Machine-learning estimates for real and hypothetical materials (not calculations).

Calculations on the (100) surface of SrSnS2 [P21/c] (from the bulk band edges) with ML-r²SCAN+rVV10 yield an E_vac − E_VBM of 5.30 eV. With ML-r2SCAN, we obtain for a Ti2GaPC4(1 1 0) slab [I-4] (from the bulk band edges) an E_vac − E_VBM of 4.91 eV. With ML-r²SCAN+rVV10, we obtain for a CaAgAs(10-10) slab [P6_3mc] (from the bulk band edges) an E_vac − E_VBM of 2.75 eV. With ML-HSE06, we obtain for a SrTh4(AsO4)6(1 0 -2) slab [P1] (from the bulk band edges) an E_vac − E_VBM of 8.45 eV. Calculations on a C12H6Cl2Cu2FeN8(0 0 1) slab [C2/c] (from the bulk band edges) with ML-r²SCAN+rVV10 yield an E_vac − E_VBM of 4.92 eV. Calculations on a NaEu2(CN2)Br3(1 0 0) slab [Fd-3m] (from the bulk band edges) with ML-HSE06 yield an E_vac − E_VBM of 4.38 eV. Calculations on a Ra3Cr2Cu6Sn3Ge3Se18(1 1 0) slab [P1] (from the bulk band edges) with ML-r²SCAN+rVV10 yield an E_vac − E_VBM of 4.73 eV. Calculations on a Sr2CuF6(1 0 2) slab [I4/mmm] (from the bulk band edges) with ML-HSE06 yield an E_vac − E_VBM of 7.54 eV.